Estimates for ideal, clean interfaces

ML-estimated r²SCAN+rVV10 gives AgInS₂(110) on a ScAuSn(110) substrate a W_sep of 1.67 J/m2.